Machine-learning estimates, not calculations

We ran estimated HSE06 on W on Hf's site next to interstitial H in HfO2 (Pca21) (remark: shallow levels aren't counted) and found that its 0/-1 ionization level above the VBM is 4.15 eV. We ran ML-HSE06 on the 1NN complex of Ge substituting for Al with a single Cl atom replacing O in α-Al2O3 (remark: shallow levels aren't counted) and found that its thermodynamic charge transition level (-1/-2) from the valence band is 7.34 eV.